Approximate values from a learned model for real and hypothetical materials:

When hexagonal V4AgGaC2 in P-6m2 is calculated with ML-DFT-r2SCAN, the predicted Eg is 0.00 eV. When scandium trialuminide (111) deposited on rock salt-structured barium oxide (001) is calculated with ML-r2SCAN+rVV10 (remark: this method failed a lab check), the W_sep is 0.98 J/m2. We ran ML-r2SCAN+rVV10 on the (10-10) surface plane of trigonal LaPdI in P-3m1 and found that its ionization potential is 4.37 eV. We ran ML-r2SCAN+rVV10 on HfWON glass (39.4 at.% Hf, 2.1 at.% W, 5.3 at.% O and 53.2 at.% N) (remark: a learned potential made the glass) and found that its Young's modulus of elasticity is 178 GPa. When orthorhombic SrCu2O3 in Cmmm is calculated with ML-HSE06, on the structure from r2SCAN+U+rVV10, the ion-clamped dielectric constant is 4.75. When silicon strontium boron oxide glass (Si0.54Sr0.24B0.22O1.65) is calculated with ML-r2SCAN+rVV10 (remark: a learned potential made the glass), the gravimetric density is 2.87 g/cm^3. When orthorhombic MgMoFeTi3Ga2 in Cmme is calculated with ML-DFT-PBEsol, the shear modulus G is 60 GPa. We ran ML-DFT-r2SCAN on UZr3P4 in I4132 and found that its shear modulus G is 72 GPa. We ran ML-HSE06 with spin–orbit coupling on the In0.1875Al0.3125Ga0.5P/Ge0.84375Si0.15625 heterojunction, pseudomorphic on Si0.75Ge0.25(001) (remark: this method failed a lab check) and found that its band offset CBM(Si0.15625Ge0.84375) − CBM(In0.1875Al0.3125Ga0.5P) is 0.02 eV. We ran ML-DFT-r2SCAN on KAu4In2 in I4/mcm and found that its free-carrier plasma frequency is 4.86 eV. When Ag on In's site in AgInSe2 in I-42d (in the growth that favours it most) is calculated with ML-r2SCAN with HSE06 band edges (remark: further charges may be stable), the formation energy for EF in the middle of the band gap is 1.05 eV. We ran ML-r2SCAN+rVV10 on the (010) surface of Ba2SmInTe5 in Cmc21 (from the bulk band edges) (remark: 4f levels left out) and found that its ionization potential is 5.62 eV. We ran ML-r2SCAN with HSE06 band edges on interstitial S in orthorhombic KGa2AgS4 in Cmc2_1 (at the allowed chemical potentials that minimize its formation energy) (remark: further charges may be stable) and found that its formation energy for EF in the middle of the band gap is 1.09 eV. We ran ML-DFT-r2SCAN on rhombohedral RbTbO2 in R-3m and found that its mh* is 2.18 m_0. When tetragonal LaY4Al5 in P4/mmm is calculated with ML-DFT-r2SCAN, the shear modulus G is 35.3 GPa. When the (001) surface plane of orthorhombic Y2SnGe in Amm2 is calculated with ML-DFT-r2SCAN, the ΔE_ads(CO) at the r²SCAN level is -1.22 eV. We ran ML-r2SCAN+U+rVV10 on RbTeI3 in C2/m and found that its shear modulus G is 4.84 GPa. When a vacancy on the O sublattice in monoclinic Al4Ga6O15 in P2/m is calculated with ML-r2SCAN with HSE06 band edges (remark: further charges may be stable), the (0/−1) charge transition level above the VBM is 4.83 eV. When monolayer PdS2 on Tl(10-10) is calculated with ML-r2SCAN+rVV10 with HSE06 band edges (remark: this method failed a lab check), the Schottky barrier to the conduction band is 0.43 eV. We ran ML-DFT-r2SCAN on amorphous B44Si40La16 oxynitride with 50% N (remark: a learned potential made the glass) and found that its static dielectric constant ε0 is 9.0. When the (101) surface plane of monoclinic Sc6Fe3Ni6RuGa2 in C2/m is calculated with ML-DFT-r2SCAN, the surface formation energy is 1.92 J/m2. When the (110) surface of Sr3Sc2Si3O12 in Ia-3d is calculated with ML-DFT-r2SCAN, the ionization potential is 5.10 eV. We ran ML-r2SCAN+rVV10 on scandium(0001) deposited on CrB-structured tantalum monoboride (111) (remark: this method failed a lab check) and found that its W_sep is 3.97 J/m2. We ran ML-DFT-r2SCAN on the (10-11) surface plane of hexagonal Al5Ge3As in P6_3/mcm and found that its work function φ is 4.44 eV.